Estimated by a model fitted to DFT

According to ML-predicted r2SCAN+rVV10, zirconium carbide (100)/Nb3B4(001) has a separation work of 3.3 J m⁻². According to ML-predicted r2SCAN+rVV10, manganese telluride (0001)/magnesium antimonide (0001) has a separation work of 0.5 J m⁻². At the ML-predicted r2SCAN+rVV10 level, Fm-3m Co2FeAl(111) on P63/mmc MnSb(10-11) shows a separation work of 3.6 J m⁻². According to ML-predicted r2SCAN+rVV10, rubidium selenide (110)/silicon(110) has a separation work of 0.8 J m⁻².